CrBaN2(010) [Cmce] | ML-RPBE | adsorption energy of H by RPBE -0.22 eV
Ni3Mn2SbO8(0001) [R-3m] | ML-RPBE | adsorption energy of CO by RPBE -0.59 eV
Pu2Cs4SbO7(10-11) [R-3m] | ML-RPBE | adsorption energy of O by RPBE 0.22 eV
CuMg2Ba(130) [Cmcm] | ML-RPBE | adsorption energy of N by RPBE -0.66 eV
InNiY(013) [Pnma] | ML-DFT (r2SCAN) | adsorption energy of H by r2SCAN -0.89 eV
ScMg3N3(101) [Pmma] | ML-RPBE | adsorption energy of H by RPBE -0.52 eV
K2AgPu3O12 [R-3m], (10-11) surface | an ML model of the study of adsorption in HSE06+D4 (starting from r2SCAN's structures) | adsorption energy of H by HSE06+D4 -1.70 eV
NbTiN(001) [P4/nmm] | ML-RPBE | adsorption energy of OH by RPBE -0.51 eV
ZrHf3Ca3As5(001) [I4mm] | ML-RPBE | adsorption energy of O by RPBE -1.21 eV
Al2TeRh9(010) [Pmmn] | ML-RPBE | adsorption energy of OOH by RPBE 3.60 eV
Sn2Ni3As2(010) [Pbam] | ML-DFT (r2SCAN) | adsorption energy of O by r2SCAN 0.80 eV
GaZr5Si3(10-10) [P6_3/mcm] | an ML model of the study of adsorption in HSE06+D4 (starting from r2SCAN's structures) | adsorption energy of H by HSE06+D4 -1.12 eV
Nb3Ga3CuAu2 [P4mm], (102) surface | an ML model of the study of adsorption in HSE06+D4 (starting from r2SCAN's structures) | adsorption energy of O by HSE06+D4 -1.91 eV
Zn2GeO4(110) [I-42d] | ML-BEEF-vdW, on RPBE's structures | adsorption energy of H by BEEF-vdW 0.10 eV
MgSiSb2 [I-42d], (110) surface | an ML model of the study of adsorption in HSE06+D4 (starting from r2SCAN's structures) | adsorption energy of H by HSE06+D4 -0.05 eV
Sr8V6Ho(11-20) [R-3] | ML-DFT (r2SCAN) | adsorption energy of OH by r2SCAN -2.55 eV